{"compound": "Mg6Fe3MoP12W2", "space_group": "P-3", "method": "ML-r2SCAN", "resistivity ρ at 300 K [micro-ohm cm]": 106}
{"compound": "MnCo3Al4", "space_group": "P4/mmm", "method": "ML-r2SCAN", "resistivity ρ at 300 K [micro-ohm cm]": 10.5}